Estimated by a model fitted to DFT

Task: estimate the surrogate DFT-HSE06 result for K on Si's site next to Pt on Si's site in diamond cubic Si [Fd-3m] (remark: shallow levels aren't counted).
Answer: (1-/2-) double acceptor level below the conduction band 0.03 eV

Q: What does ML-predicted DFT-HSE06 give for a complex of a germanium atom occupying a tin lattice site and a scandium atom occupying a tin lattice site in tetragonal tin(II) oxide (remark: shallow levels aren't counted)?
A: The (1+/1-) transition level below the conduction band is 0.32 eV.

Q: What does surrogate DFT-HSE06 give for a complex of a beryllium atom occupying an aluminum lattice site and a tellurium atom occupying an oxygen lattice site in α-aluminium oxide (remark: shallow levels aren't counted)?
A: The (5+/3+) transition level below the conduction band is 7.78 eV.

Q: What does ML-predicted DFT-HSE06 give for a complex of a silicon atom occupying a beryllium lattice site and the oxygen vacancy in wurtzite beryllium monoxide (remark: shallow levels aren't counted)?
A: The (2+/1+) double donor level below the conduction band is 3.78 eV.